{"formula": "Fe(110) on Sr-ended SrZrO3(101) (orthorhombic perovskite type)", "xc": "ML-r2SCAN+rVV10", "remark": "this method failed a lab check", "reversible work per unit area to separate the interface into two free surfaces [J/m^2]": 1.33}
{"formula": "Rh(111) on Ni2Si(210) (Co2Si structure)", "xc": "ML-r2SCAN+rVV10", "remark": "this method failed a lab check", "reversible work per unit area to separate the interface into two free surfaces [J/m^2]": 4.50}
{"formula": "Zn(0001) on MgB-ended MgB2(10−14) (aluminium diboride structure)", "xc": "ML-r2SCAN+rVV10", "remark": "this method failed a lab check", "reversible work per unit area to separate the interface into two free surfaces [J/m^2]": 1.60}
{"formula": "Ag(001) on B-ended ScB2(11−21) (aluminium diboride type)", "xc": "ML-r2SCAN+rVV10", "remark": "this method failed a lab check", "reversible work per unit area to separate the interface into two free surfaces [J/m^2]": 2.47}
{"formula": "Zr(0001) on TiO2(110) (rutile structure)", "xc": "ML-r2SCAN+rVV10", "remark": "this method failed a lab check", "reversible work per unit area to separate the interface into two free surfaces [J/m^2]": 3.36}
{"formula": "Tl(0001) on Pd2Si(11−21) (Fe2P type)", "xc": "ML-r2SCAN+rVV10", "remark": "this method failed a lab check", "reversible work per unit area to separate the interface into two free surfaces [J/m^2]": 1.58}
{"formula": "RuAl(110) on Li2O(111) (antifluorite type)", "xc": "ML-r2SCAN+rVV10", "remark": "this method failed a lab check", "reversible work per unit area to separate the interface into two free surfaces [J/m^2]": 0.73}
{"formula": "AgMg(110) on Nb2O5(100) (B-type pentoxide structure)", "xc": "ML-r2SCAN+rVV10", "remark": "this method failed a lab check", "reversible work per unit area to separate the interface into two free surfaces [J/m^2]": 1.27}
{"formula": "Nb(110) on Ni2Si(210) (Co2Si type)", "xc": "ML-r2SCAN+rVV10", "remark": "this method failed a lab check", "reversible work per unit area to separate the interface into two free surfaces [J/m^2]": 4.40}
{"formula": "V(110) on TaB(111) (CrB type)", "xc": "ML-r2SCAN+rVV10", "remark": "this method failed a lab check", "reversible work per unit area to separate the interface into two free surfaces [J/m^2]": 5.26}
{"formula": "Au(001) on ThO2(111) (fluorite type)", "xc": "ML-r2SCAN+rVV10", "remark": "this method failed a lab check", "reversible work per unit area to separate the interface into two free surfaces [J/m^2]": 0.84}
{"formula": "Ru(0001) on VSi2(0001) (C40 structure)", "xc": "ML-r2SCAN+rVV10", "remark": "this method failed a lab check", "reversible work per unit area to separate the interface into two free surfaces [J/m^2]": 5.12}